These calculated values have been blurred a little, so none is exact.

The predicted grain boundary segregation free energy for O dissolved in Al at 850 K, using approximate r²SCAN, is about -0.3 eV.
We report the approximate r²SCAN grain boundary segregation free energy for I dissolved in Ti at 500 K as -0.74 eV.
According to approximate r²SCAN, the grain boundary segregation free energy for Sn dissolved in Ag at 500 K equals about -0.25 eV.
For Au dissolved in Co at 550 K, approximate r²SCAN gives the grain boundary segregation free energy as -0.88 eV.
In the approximate r²SCAN description of Tl dissolved in Ru at 450 K, the grain boundary segregation free energy is -1.1 eV.
The approximate r²SCAN grain boundary segregation free energy for S in hcp Co at 700 K is -0.03 eV.
